* C2LaO in Pnma, orthorhombic: ML-r2SCAN shear modulus of elasticity 48.9 GPa
* CaTa4C5 in R-3m, Ta and Ca on each other's sites, charge: 0: ML-r2SCAN total energy change on exchanging the positions of two nearby atoms 2.36 eV
* CeN2TeTh in I4mm, tetragonal: ML-HSE06 predicted band gap 1.60 eV
* HgZnTe (Hg fraction 0.4375)/Cd0.6875Mg0.3125Se0.1875Te0.8125 interface, coherently strained to (001)-oriented In0.25Al0.75Sb: ML-HSE06 + spin-orbit coupling (remark: this method failed a lab check) CBO (Cd0.6875Mg0.3125Se0.1875Te0.8125 − Hg0.4375Zn0.5625Te) 0.34 eV
* cubic CoSi2(111) deposited on tetragonal Si3Ge(112) [diamond structure (110)]: ML-r²SCAN+rVV10 with HSE06 band edges (remark: this method failed a lab check) Schottky barrier to the conduction band 0.38 eV
* a-Al0.63Ti0.37O1.685: ML-r²SCAN+rVV10 (remark: a learned potential made the glass) Young's modulus 148 GPa
* In0.3125Al0.6875As0.3125P0.6875/GaSb interface, coherently strained to (001)-oriented GaAs: ML-HSE06 + spin-orbit coupling (remark: this method failed a lab check) CBO (GaSb − In0.3125Al0.6875As0.3125P0.6875) 0.11 eV
* CMn2 in P6_3/mmc, hexagonal: ML-r2SCAN average linear thermal expansion coefficient at 300 K 9.9 ppm/K
* CuH18O18Sr6Zn2 in P1, triclinic: ML-r2SCAN bulk modulus B 56 GPa
* film of rhombohedral Al4C3(0001) on tetragonal Cu2HgSiTe4(001): ML-r²SCAN+rVV10 with HSE06 band edges VBO (Al4C3 − Cu2HgSiTe4) -0.44 eV
* Er5Ga3/AlN(0001) Schottky junction: ML-r2SCAN γ_int 1.20 J m⁻²
* CuF12Pt2 in P-1, triclinic: ML-r²SCAN+U predicted band gap 0.00 eV
* CuPaS5V2 in Cmc2_1, orthorhombic: ML-r²SCAN+rVV10 E_form -1.32 eV/atom
* SrPtSiO6 in P312: ML-r2SCAN (remark: without LO-TO splitting) top zone-centre optical mode 756 cm^-1
* SnSeS in R-3m: ML-r2SCAN shear modulus of elasticity 16.8 GPa
* MgO4Te in C222_1, orthorhombic: ML-r²SCAN+rVV10 isotope-pure κph at T = 300 K, averaged over directions (BTE, r2SCAN) 7.3 W m⁻¹ K⁻¹
* I4/mmm Ba2SnO4(001) on F-43m CdTe(110): ML-r²SCAN+rVV10 with HSE06 band edges VBO (Ba2SnO4 − CdTe) -1.30 eV
* AlGaP (Al fraction 0.625)/Al0.375Ga0.625As0.625P0.375 interface, coherently strained to (001)-oriented GaAs: ML-HSE06 + spin-orbit coupling (remark: this method failed a lab check) CBO (Al0.375Ga0.625As0.625P0.375 − Al0.625Ga0.375P) 0.39 eV
* Bi3IO4SeSr(401) in C2/m, monoclinic: ML-r2SCAN surface energy γ 0.34 J m⁻²
* P2SrZn2 in P-3m1, trigonal, T/K = 300: ML-r2SCAN κ_lat without phonon-isotope scattering 7.4 W m⁻¹ K⁻¹
* Sc4PdIn12 in Im-3m: ML-r2SCAN shear modulus of elasticity 30.6 GPa
* Ba7MgAg4Sb8Pd4 in P-6m2: ML-r²SCAN+rVV10 ωp 2.73 eV
* CsRu(CN)3 in I-43m, (110) surface: ML-r2SCAN VBM depth below vacuum 5.33 eV
* a-Si0.7Ge0.19Zr0.11O2: ML-r2SCAN (remark: a learned potential made the glass) ε(0) 4.92